A machine-learned model estimated all of the following values to approximate the stated functional; they are not calculations or measurements. Some random noise has been added.

Next is the Re-Sc pair (Re_Ge–Sc_Si) in zinc-blende SiGe (compositionally ordered alloy), where surrogate hybrid DFT (HSE06) puts the E_bind for neutral pair from neutral constituents (energy cost of separating the pair) at 1.6 eV.
Next is beryllium on the Ge sublattice at the junction of V and Ge(110) (remark: an idealized interface), where surrogate DFT (r2SCAN) puts the bulk-to-interface transfer energy (dopant energy at the best interface site minus that in the semiconductor) at -0.7 eV.
Within surrogate hybrid DFT (HSE06), the binding energy (separated minus paired, all defects neutral) for an adsorbed sulfur atom immediately neighbouring silicon occupying one S site in 1L-WS2 comes to 1.93 eV.
Note on Al on Ge's site next to Ru on Ge's site in diamond-cubic Ge (Fd-3m): binding energy (positive if they attract) (between neutral defects) with surrogate hybrid DFT (HSE06) is about 0.1 eV.
Property: relaxed separation energy per unit area; system: a film of K(110) on TiSi(001) with 7.1 atoms/nm² of carbon at the interface (remark: this method has passed no lab check, and failed one on pairs that react); surrogate r2SCAN+rVV10 value: 1.05 J/m2.
Evaluating the minimum segregation energy (interface minus semiconductor interior, at the most favourable site) for an extra hydrogen atom between lattice sites at the interface between V3Ge (relaxed from COD 1538974) and SiGe(110) (remark: an idealized interface) with surrogate DFT (r2SCAN) gives about -1.49 eV.
Question: For interstitial H next to interstitial Hf in MgO (Fm-3m), what is the complex binding energy for neutral defects (> 0 is attractive) in surrogate hybrid DFT (HSE06)? Answer: 4.1 eV.
The surrogate DFT (r2SCAN) segregation energy per dopant atom for a single manganese interstitial at an interface site in the Zr/Si(111) stack (remark: an idealized interface) is -2.8 eV.
For rock salt-type TaN(001) coated with Cu(001), with a sheet density of 1.0e15 carbon atoms per cm² at the boundary (remark: not checked against measurements), the relaxed work of separation at the surrogate DFT (r2SCAN) level of theory is 2.2 J/m2.
